Machine-learning estimates, not calculations

bixbyite In2O3, Si on In's site next to interstitial N by ML-estimated HSE06 (remark: shallow levels aren't counted) → transition level above valence band (+1/0) 1.89 eV
cubic CeO2, complex of Fe substituting for Ce and a Sc_Ce substitution by estimated HSE06 (remark: shallow levels aren't counted) → transition level above valence band (+1/0) 0.93 eV
wurtzite GaN (P63mc), Fe_Ga-Ta_Ga complex by ML-estimated HSE06 (remark: shallow levels aren't counted) → thermodynamic +2/+1 level above the valence band 1.73 eV
zinc-blende GaP (F-43m), phosphorus on the gallium site paired with a cobalt atom at an interstitial site by ML-predicted HSE06 (remark: shallow levels aren't counted) → position of the +2/+1 level above the VBM 0.41 eV
quartz-type GeO2, Ba_Ge-C_O pair by ML-predicted HSE06 (remark: shallow levels aren't counted) → 0/-1 thermodynamic level (from VBM) 4.27 eV
monoclinic HfO2, C substituting for Hf paired with the Ba_Hf substitutional defect at nearest-neighbour distance by estimated HSE06 (remark: shallow levels aren't counted) → transition level above valence band (-4/-6) 5.55 eV
CaF2 (Fm-3m), Cl_F-H_i complex by ML-predicted HSE06 (remark: shallow levels aren't counted) → ε(+2/+1) referenced to the valence band edge 0.86 eV
beta-Ga2O3 (C2/m), Al replacing a Ga atom next to a Mo_Ga substitution by ML-estimated HSE06 (remark: shallow levels aren't counted) → +3/+2 thermodynamic level (from VBM) 1.32 eV
Hf0.5Zr0.5O2 in hafnia's polar orthorhombic form, with Hf and Zr in alternate (001) planes, Te_O-K_i complex by ML-estimated HSE06 (remark: shallow levels aren't counted) → thermodynamic +7/+5 level above the valence band 0.72 eV
bulk 2H-WS2, nearest-neighbour pair of the Al_W substitutional defect and Cl occupying one S site by surrogate HSE06 (remark: shallow levels aren't counted) → (0/-1) level measured from the valence band maximum 0.04 eV
zinc-blende ZnSe, complex of F substituting for Se and In in place of one Zn atom by ML-predicted HSE06 (remark: shallow levels aren't counted) → transition level for +2/0 relative to the VBM 1.58 eV
rock-salt MgO, complex of B in place of one Mg atom and an Y_Mg substitution by estimated HSE06 (remark: shallow levels aren't counted) → thermodynamic -1/-2 level above the valence band 6.39 eV
HfSiO4 (I41/amd), 1NN complex of substitutional Sn on the Si site with a single B atom replacing Si by estimated HSE06 (remark: shallow levels aren't counted) → -1/-3 level, VBM-referenced 5.97 eV
rutile TiO2, substitutional W on the Ti site adjacent to Si on the Ti sublattice by surrogate HSE06 (remark: shallow levels aren't counted) → position of the +3/+2 level above the VBM 0.2 eV
In0.5Ga0.5As, with In and Ga in alternate (001) planes (the real alloy is mostly random), Ga on In's site next to Ta on In's site by surrogate HSE06 (remark: shallow levels aren't counted) → +1/0 ionization level above the VBM 0.6 eV
wurtzite BeO, Mg on Be's site next to interstitial Cu by ML-predicted HSE06 (remark: shallow levels aren't counted) → ε(-1/-2) above the valence band maximum 9.15 eV